Rough figures, taken from calculations and perturbed at random

Compound  System  Method  Result
polar orthorhombic HfO2  N_O substitution  approximate HSE06  energy of the 0/-1 transition above the valence band top 1.81 eV
wurtzite AlN  first-neighbour pair formed by the Y-on-Al substitution and Zr at a site normally held by Al  approximate HSE06  E(+1/0) − E_VBM 4.06 eV